A fitted model's guesses for real and hypothetical materials (not calculations).

amorphous Fe40Ni38Ta22
functional: ML-r2SCAN meta-GGA
remark: a learned potential made the glass
formation energy: 0.02 eV/atom

melt-quenched amorphous Ge0.52Te0.25Ti0.19Al0.04O1.98
functional: ML-r²SCAN+rVV10
remark: a learned potential made the glass
formation energy: -1.90 eV/atom

melt-quenched amorphous B0.58Si0.29Ti0.13O1.71
functional: ML-r²SCAN+rVV10
remark: a learned potential made the glass
formation energy: -2.75 eV/atom

melt-quenched amorphous Si0.45Al0.25Sr0.2Y0.1O1.625
functional: ML-r²SCAN+rVV10
remark: a learned potential made the glass
formation energy: -3.23 eV/atom

melt-quenched amorphous Al0.75Na0.25O1.25
functional: ML-r²SCAN+rVV10
remark: a learned potential made the glass
formation energy: -3.03 eV/atom

amorphous Ta62C38 at 2.101 g/cm³
functional: ML-r²SCAN+rVV10
remark: a learned potential made the glass
formation energy: -0.27 eV/atom

melt-quenched amorphous Si0.66Zr0.22K0.12O1.82
functional: ML-r²SCAN+rVV10
remark: a learned potential made the glass
formation energy: -3.09 eV/atom

melt-quenched amorphous Bi0.7Ti0.3O1.65
functional: ML-r²SCAN+rVV10
remark: a learned potential made the glass
formation energy: -2.00 eV/atom